1. rhombohedral Th$_{2}$Co$_{7}$ (R$\bar{3}$m): ML-r2SCAN plasma frequency 2.35 eV
2. orthorhombic Cs$_{2}$Zn$_{2}$FeH$_{8}$(211) surface (Pbam), from the bulk band edges: ML-r2SCAN ionization potential (IP) 3.86 eV
3. Ni(001) in contact with WSi$_{2}$(001): ML-r2SCAN+rVV10 (remark: this method failed a lab check) ideal work of separation 4.76 J m⁻²
4. tetragonal Ir$_{5}$B$_{3}$(102) surface (I4/mcm): ML-r2SCAN r2SCAN-calculated adsorption energy E$_{ads}$ for OOH 2.82 eV
5. orthorhombic CrNiB$_{3}$(010) surface (Cmcm): ML-r2SCAN E$_{surf}$ 2.07 J m⁻²
6. monoclinic GdMg$_{6}$GaBi$_{2}$O$_{12}$ (P2): ML-r2SCAN average lattice thermal conductivity κ$_{L}$ at 300 K without isotope scattering (Boltzmann transport equation, r2SCAN) 4.4 W/(m·K)
7. amorphous H-Si-N-O (24 at.% Si, 17 at.% N and 6 at.% O, balance H, mass density 2.362 g cm⁻³): ML-r2SCAN (remark: a learned potential made the glass) ε(0) 6.44
8. cubic Ca$_{3}$Hg$_{2}$Se$_{5}$ (F23): ML-r2SCAN+rVV10 m$_{h}$ 1.38 m0
9. interface of LaScO$_{3}$ with La$_{0.5}$Bi$_{0.5}$ScO$_{3}$ on a (001) BiLuO$_{3}$ substrate: an ML model of a dielectric-dependent hybrid + SOC (remark: this method failed a lab check) E$_{c}$(La$_{0.5}$Bi$_{0.5}$ScO$_{3}$) - E$_{c}$(LaScO$_{3}$) -1.61 eV
10. amorphous Se-Si (35 at.% Si, balance Se): ML-r2SCAN+rVV10 (remark: a learned potential made the glass) density 3.21 g/cm3
11. tetragonal Mn$_{3}$Pd$_{12}$Si (P4/mmm): ML-r2SCAN plasma frequency 4.16 eV
12. monoclinic ordered Ba$_{2.5}$Sr$_{2.5}$In (C2/m): ML-r2SCAN bulk modulus B$_{0}$ 12.6 GPa
13. amorphous Se-Te-In-W (34 at.% Te, 8 at.% In and 5 at.% W, balance Se): ML-r2SCAN with HSE06's shift (remark: a learned potential made the glass; this method failed a lab check) estimated optical band gap E$_{g}$ from the Tauc plot 0.84 eV
14. amorphous Ge52Nb42Cu6 oxide: ML-r2SCAN+rVV10 (remark: a learned potential made the glass) Young modulus 55 GPa
15. CuSe$_{2}$(010) deposited on monoclinic HfO$_{2}$(111): ML-r2SCAN+rVV10 with HSE06 band edges (remark: this method failed a lab check) Φ$_{Bn}$ 3.17 eV
16. tetragonal LaOCl (P4/nmm): ML-r2SCAN (remark: without LO-TO splitting) ω$_{max}$(Γ) 458 cm^-1